Rough figures, taken from calculations and perturbed at random

approximate HSE06 predicts that the oxygen vacancy beside substitutional nitrogen on the oxygen sublattice in θ-Al2O3 (space group C2/m) has a binding energy (positive if they attract) (between neutral defects) of 1.34 eV.

approximate HSE06 gives a tungsten atom occupying a hafnium site beside barium at a hafnium site in monoclinic HfO2 (remark: some electrons of Ba_Hf–W_Hf(-3) may be the host's own) a stabilization energy of the pair in Ba_Hf(-2) + W_Hf(-1) → Ba_Hf–W_Hf(-3) of -0.93 eV.